Approximate values from a learned model for known or invented materials (not first-principles results).

We ran ML-r2SCAN on a neutral V_Fe center in Fe3ZnN (Pm-3m) (Fe-rich) and found that its change in total magnetic moment is -1.15 μ_B.
When LiMnCrF6 (P321) is calculated with ML-r2SCAN+U shifted to the HSE06 gap, the n(589 nm) is 1.54.
We ran ML-r2SCAN shifted to the HSE06 gap on AgZn2O4 (I41/a) and found that its n(589 nm) is 3.83.
We ran ML-r2SCAN on CuCoS2 (R3m) and found that its c-axis hole mass mh,c is 1.44 m₀.
We ran ML-r2SCAN+rVV10 on Na3YI2Br4 (P2_1/c) and found that its phonon free energy Fph(50 K) is 17.4 meV/atom.
We ran ML-r2SCAN on SrCu2Al2 (I4/mmm) and found that its λ at the reflectance dip is 504 nm.
We ran ML-r2SCAN on Zn3Co2B3Pt3 (Cm) and found that its minimum unscreened plasma frequency is 2.24 eV.
We ran ML-r2SCAN on NaPu(CO3)2 (Pmc21) and found that its atomisation energy per atom is 5.86 eV atom⁻¹.
We ran ML-r2SCAN on Mn7Ga (P2_1/m) and found that its max. atomic moment is 3.9 μ_B.
When Cs3K2TlC3O9 (P-1) is calculated with ML-r2SCAN, the estimated ∂Eg/∂(ln V) is -0.81 eV.
When Ba3BiIrO6 (R-3c) is calculated with ML-r2SCAN, the phonon free energy Fph(600 K) is -115 meV/atom.
When HfTlSi2 (P2_1/m) is calculated with ML-r2SCAN, the Poisson's ratio (μ) is 0.296.
When Hf3ZrC2Bi2 (P3m1) is calculated with ML-r2SCAN, the B/G is 2.31.
We ran ML-r2SCAN on TaVB2 (Cmcm) and found that its Young modulus is 558 GPa.
When Cr4GaCuW4 (P-62c) is calculated with ML-r2SCAN, the DOS at EF with SOC is 0.390 per eV per atom.
When La2Fe4As3P (P-4m2) is calculated with ML-r2SCAN, the rms band velocity at the Fermi level is 2.05 ×10⁵ m/s.